Task: estimate the ML-HSE06 hybrid DFT result for amorphous Si95Y5 oxide (remark: a learned potential made the glass).
Answer: predicted electronic band gap taking tail states into account 6.26 eV

Q: What does ML-r2SCAN meta-GGA give for Pt6Ag5In (P2/m, No. 10)?
A: The bulk modulus B_0 is 175 GPa.

Q: What does ML-r2SCAN+rVV10 give for ZnInWOx glass (Zn:In:W = 56:26:18) (remark: a learned potential made the glass)?
A: The formation energy relative to the pure elements is -1.82 eV/atom.

Q: What does ML-r2SCAN meta-GGA give for Rb3Al2H9 (P63/mmc)?
A: The m_h is 1.96 m₀.

Task: estimate the ML-r2SCAN meta-GGA result for Si-Sc-Ta-O-N glass (cation ratio Si:Sc:Ta = 54:29:17, N/(N+O) = 0.29) (remark: a learned potential made the glass).
Answer: energy of formation (E_form) -2.52 eV/atom

Task: estimate the ML-r2SCAN meta-GGA result for Cr2Ru2N(11-23) (R-3m, No. 166).
Answer: surface energy 2.35 J m-2

Task: estimate the ML-r2SCAN meta-GGA result for MgCu2 on a H-terminated diamond(110) substrate.
Answer: interfacial energy 0.35 J m-2

Q: What does ML-HSE06+SOC give for the junction between In0.25Al0.1875Ga0.5625As and GaAs0.1875P0.8125 on a (001) GaP substrate (remark: this method failed a lab check)?
A: The barrier height for holes going from In0.25Al0.1875Ga0.5625As to GaAs0.1875P0.8125 is 0.56 eV.

Q: What does ML-r2SCAN+rVV10 on a learned potential's paths give for Be migration by the interstitial mechanism in BeS (P63mc) (charge: 2, path: the easiest)?
A: The barrier height for migration is 0.59 eV.

Q: What does ML-r2SCAN+U give for Co4MnF10 (I4/m, No. 87)?
A: The bulk modulus B_0 is 110 GPa.

Q: What does ML-PBEsol+SOC give for W2NiGe2 (Immm, No. 71)?
A: The ρ(300 K) is 52 uOhm cm.

Task: estimate the ML-HSE06 hybrid DFT result for MgCuScO4 (P4122, No. 91).
Answer: predicted E_gap 2.49 eV

Q: What does ML-r2SCAN+U give for Na32Mn7NbO32 (P1) (remark: without LO-TO splitting)?
A: The highest phonon wavenumber at q = 0 (without LO–TO splitting) is 739 cm-1.

Q: What does ML-r2SCAN meta-GGA give for YBNbTaOx glass (Y:B:Nb:Ta = 56:23:15:6) (remark: a learned potential made the glass)?
A: The static dielectric constant ε_0 is 16.9.

Q: What does ML-r2SCAN meta-GGA give for Hf3Ru4Cu (Im-3m, No. 229)?
A: The enthalpy of formation is -0.57 eV/atom.

Task: estimate the ML-r2SCAN+rVV10 result for amorphous Mo58Na31Hf11 oxide (remark: a learned potential made the glass).
Answer: modulus of elasticity in tension 42.2 GPa

Q: What does ML-r2SCAN+rVV10 with HSE06 band edges give for a silver zinc tin sulfide (001)/RbSmSe2(10-14) stack (remark: 4f levels left out)?
A: The barrier height for holes going from Ag2ZnSnS4 to RbSmSe2 is -0.04 eV.

Q: What does ML-DD-r2SCANH with spin-orbit coupling give for Cs2Rb6Hf3TiO12 (R-3)?
A: The predicted E_gap is 6.42 eV.

Q: What does ML-r2SCAN meta-GGA give for V5Mo2Al(112) (I4/mmm, No. 139)?
A: The surface energy is 2.83 J m-2.

Task: estimate the ML-r2SCAN+rVV10 result for a bilayer of Sb2RbS4 (remark: this method failed a lab check).
Answer: energy per unit area required to separate the layers 0.328 J m-2

Q: What does ML-HSE06+SOC give for the junction between cadmium sulfide and In0.875Ga0.125As on a (001) GaAs substrate (remark: this method failed a lab check)?
A: The barrier height for holes going from CdS to In0.875Ga0.125As is -1.58 eV.

Task: estimate the ML-r2SCAN meta-GGA result for In/Ta site exchange in Ta2InC (P63/mmc, No. 194) (charge: 0).
Answer: E_f (close antisite pair) 3.69 eV

Task: estimate the ML-HSE06 hybrid DFT result for Li2AuSiO4(100) (C2/c, No. 15) (from the bulk band edges).
Answer: ionization potential (IP) 5.93 eV

Task: estimate the ML-r2SCAN+U and HSE06 result for CaV4O8 (Cm, No. 8).
Answer: ion-clamped dielectric constant 6.05